Approximate values: calculated results with some random noise added.

Estimated pair binding energy (> 0 is attractive) for Al_Ga^{0} + N_O^{-1} → (Al_Ga-N_O)^{-1} for the Al_Ga–N_O complex in ZnGaInO4 (#10, an ordered alloy) (approximate HSE06): -0.48 eV.
Evaluating the EF − Ev at the interface for LaIr2 on top of 3C-SiC(110) (remark: this method failed its lab check) with approximate r2SCAN with HSE06 band edges gives about 1.8 eV.
Property: metastable charge-state transition level (−1/−2) under the CBM; system: the Sr_Zr–Sr_Zr complex in m-ZrO2 (remark: the host may rearrange around Sr_Zr–Sr_Zr(-2)); approximate HSE06 value: about 4.12 eV.
[approximate r2SCAN] The E_seg (relative to bulk In0.5Al0.5As) for S in place of As at the interface of In0.5Al0.5As on In0.5Ga0.5As(001) (1.44×10¹⁴ per cm²) is about -0.05 eV.
Turning to the N_O–Sc_Mg complex in MgO (#225), the approximate HSE06 charge-state transition level (+1/0) under the CBM amounts to 4.33 eV.
We consider the N_P–V_P complex in zinc-blende GaP (#216) (remark: N_P–v_P can rearrange into a lower defect), for which the approximate r2SCAN charge-state transition level (+3/+1) referenced to the VBM is -0.46 eV.
Using approximate HSE06, we find that the charge-state transition level (+1/−1) under the CBM for the Si_Hf–H_i complex in monoclinic HfO2 is 1.6 eV.
Going by approximate HSE06, the 3D migration energy barrier Em for diffusion of N-site O via N vacancies in zinc-blende BN (doubly positive) (remark: The guest and the vacancy have formal charges of one sign, so they may repel, and be kept together only by the definition) should be about 7.39 eV.
Here the charge-state transition level (0/−1) under the CBM for N on O's site in cubic Y2O3 (Ia-3) is given by approximate HSE06 as 3.3 eV.
Property: vacancy formation energy E_f; system: diffusion of Pt-site Zn via Pt vacancies in fcc Pt; approximate r2SCAN value: 0.9 eV.
The table lists the approximate r2SCAN GB segregation free energy for molybdenum containing dissolved tellurium at 500 kelvin as -1.36 eV.
